Approximate values from a learned model for possibly hypothetical materials (not calculations):

At the ML-r2SCAN level, Pt$_{4}$Ca$_{3}$Si$_{4}$ in Immm shows a highest plasma frequency ω$_{p}$ in any direction of 5.07 eV.

At the ML-r2SCAN level, Zn$_{7}$IrMn$_{2}$ in P-4m2 shows a highest plasma frequency ω$_{p}$ in any direction of 4.42 eV.

At the ML-r2SCAN level, Sn$_{3}$MgSc in Pbcm shows a highest plasma frequency ω$_{p}$ in any direction of 5.07 eV.

At the ML-r2SCAN level, Sn$_{2}$SbAsPd$_{5}$Au$_{5}$ in P4/mmm shows a highest plasma frequency ω$_{p}$ in any direction of 5.55 eV.

At the ML-r2SCAN level, Zn$_{3}$AgSr$_{4}$ in Pmm2 shows a highest plasma frequency ω$_{p}$ in any direction of 4.55 eV.

At the ML-r2SCAN level, ZnNiMg$_{14}$ in P-6m2 shows a highest plasma frequency ω$_{p}$ in any direction of 5.57 eV.

At the ML-r2SCAN level, GaPd$_{6}$Cu$_{5}$ in P2/m shows a highest plasma frequency ω$_{p}$ in any direction of 5.65 eV.

According to ML-r2SCAN, Y2MgRu2 in P4/mbm has a highest plasma frequency ω$_{p}$ in any direction of 2.86 eV.